Task: estimate the ML-r2SCAN and r2SCAN+rVV10 result for CuGa$_{2}$HSe$_{4}$ (space group I$\bar{4}$).
Answer: static dielectric constant ε$_{0}$ 10.3

Q: What does ML-DFT-r2SCAN give for orthorhombic AlKO$_{2}$?
A: The static dielectric constant ε$_{0}$ is 9.0.

Task: estimate the ML-DFT-r2SCAN result for InBe3AgS5 (space group P1, triclinic).
Answer: static dielectric constant ε$_{0}$ 8.7

Task: estimate the ML-DFT-r2SCAN result for SrLi8Ca3Te8 (space group P-1).
Answer: static dielectric constant ε$_{0}$ 11.0